Estimates for ideal, clean interfaces

Crystal & Method & Remark & Work of separation W$_{sep}$ [J m⁻²] \\
\hline
HfPdSn(110) with a fcc Co(100) overlayer & surrogate r²SCAN+rVV10 & this method failed a lab check: work of separation & 3.73 \\
Ba$_{2}$ZnO$_{3}$(001) with a VN(100) overlayer & surrogate r²SCAN+rVV10 & this method failed a lab check: work of separation & 1.26 \\